{"compound": "Gd₁₁LuAl₂₀O₄₈", "space_group": "F222, #22", "method": "ML-r²SCAN", "ε(0)": 13.8}
{"compound": "PbGe₃S₄", "space_group": "Pm, #6", "method": "ML-r²SCAN+rVV10", "E_form [eV/atom]": -0.37}
{"compound": "ordered RbBa₀.₂₅Sr₀.₇₅TaS₄", "space_group": "P1̄, #2", "method": "ML-r²SCAN+rVV10", "predicted band gap [eV]": 2.57}
{"compound": "Al16SnAs15", "space_group": "I-43m", "method": "ML-r²SCAN, quasi-harmonic to first order", "average linear CTE at 300 K (r2SCAN) [×10⁻⁶ K⁻¹]": 4.8}
{"compound": "BaSn₂O₃", "space_group": "C2/c, #15", "system": "missing oxygen atom", "method": "ML-r²SCAN with HSE06 band edges", "remark": "further charges may be stable", "E(0/+) - E_VBM [eV]": 0.52}
{"compound": "Ca₃NiN", "space_group": "Pm3̄m, #221", "system": "(100) face", "method": "ML-r²SCAN+rVV10", "surface energy per unit area [J/m2]": 0.78}
{"compound": "NaBaBiWO₆", "space_group": "P2₁/m, #11", "system": "neutral missing oxygen atom, oxygen chemical potential at its upper limit", "method": "ML-r²SCAN", "defect formation energy [eV]": 3.92}
{"compound": "Se₃Mo₂O₁₅", "space_group": "P2₁/m, #11", "method": "ML-evGW0", "predicted band gap [eV]": 5.25}